Surrogate-model predictions

BaS₃(101) (P-42₁m) on top of Si(111) (Fd-3m); surrogate r2SCAN+rVV10; W_sep 1.53 J/m^2
NbO(100) (Pm-3m) on top of TiSi₂(010) (Fddd); surrogate r2SCAN+rVV10; W_sep 3.24 J/m^2
AuZn(110) (Pm-3m) on top of OsAs₂(010) (Pnnm); surrogate r2SCAN+rVV10 (remark: this method failed a lab check: work of separation); W_sep 1.7 J/m^2
Pm-3m LaB6(111) on P63/mmc V2GaC(0001); surrogate r2SCAN+rVV10; W_sep 4.02 J/m^2
Mo₂N(001) (I4₁/amd) on top of InS(100) (Pnnm); surrogate r2SCAN+rVV10 (remark: this method failed a lab check: work of separation); W_sep 1.43 J/m^2
Bi₂GeTe₄(0001) (R-3m) on top of ZrSe₃(001) (P2₁/m); surrogate r2SCAN+rVV10; W_sep 0.29 J/m^2
Fm-3m ZrB12(111) on Fm-3m PrH2(111); surrogate r2SCAN+rVV10; W_sep 3.06 J/m^2
Ag(110) (Fm-3m) on top of TmNiSb(110) (F-43m); surrogate r2SCAN+rVV10 (remark: this method failed a lab check: work of separation); W_sep 1.82 J/m^2
La(111) (Fm-3m) on top of MoTe₂(0001) (P6₃/mmc); surrogate r2SCAN+rVV10 (remark: this method failed a lab check: work of separation); W_sep 1.43 J/m^2
RhTe(10-10) (P6₃/mmc) on top of MgV₂O₆(001) (C2/m); surrogate r2SCAN+rVV10 (remark: this method failed a lab check: work of separation); W_sep 0.3 J/m^2
Ag₂F(10-10) (P-3m1) on top of Ba₂ZnN₂(001) (I4/mmm); surrogate r2SCAN+rVV10 (remark: this method failed a lab check: work of separation); W_sep 1.58 J/m^2
CdF₂(111) (Fm-3m) on top of GeSb₂Te₄(0001) (R-3m); surrogate r2SCAN+rVV10; W_sep 0.3 J/m^2
Mo₃B₂(100) (P4/mbm) on top of MgCl₂(0001) (P-3m1); surrogate r2SCAN+rVV10 (remark: this method failed a lab check: work of separation); W_sep 0.51 J/m^2
Fd-3m LaRh2(100) on I4/mmm K2MgH4(001); surrogate r2SCAN+rVV10 (remark: this method failed a lab check: work of separation); W_sep 0.86 J/m^2
Zr₂Ni(211) (I4/mcm) on top of V(100) (Im-3m); surrogate r2SCAN+rVV10; W_sep 4.24 J/m^2
P42/mnm RuO2(110) on Pm-3m NiAl(110); surrogate r2SCAN+rVV10; W_sep 2.61 J/m^2
PdTe(10-10) (P6₃/mmc) on top of CuInS₂(101) (I-42d); surrogate r2SCAN+rVV10 (remark: this method failed a lab check: work of separation); W_sep 0.46 J/m^2
Pm-3m Ti3AlN(110) on Cmcm TiSi2(001); surrogate r2SCAN+rVV10; W_sep 4.11 J/m^2
Cmcm ScGe(111) on P-3m1 Ni2In3(10-10); surrogate r2SCAN+rVV10; W_sep 2.2 J/m^2
CuZn(110)/PdCoO₂(01−12) (delafossite structure) interface; surrogate r2SCAN+rVV10 (remark: this method has passed no lab check, and failed one on pairs that react); W_sep 2.24 J/m^2
NiSi(001) (Pnma) on top of CoSn₂(101) (I4/mcm); surrogate r2SCAN+rVV10; W_sep 2.02 J/m^2
As(0001) (R-3m) on top of MoS₂(0001) (P6₃/mmc); surrogate r2SCAN+rVV10 (remark: this method failed a lab check: work of separation); W_sep 0.33 J/m^2
Ta₄N₅(001) (I4/m) on top of Ti₃InN(100) (Pm-3m); surrogate r2SCAN+rVV10; W_sep 4.06 J/m^2
La(0001) (P6₃/mmc) on top of MgPSe₃(0001) (R-3); surrogate r2SCAN+rVV10 (remark: this method failed a lab check: work of separation); W_sep 1.71 J/m^2